Rough figures, taken from calculations and perturbed at random

crystal & space group & system & method & remark & double donor level (2+/1+) above E_v [eV] \\
\hline
hafnium oxide & Pca21 & La-H pair (La_Hf–H_i) & approximate HSE06 & the host may rearrange around La_Hf–H_i(+2) & 0.27 \\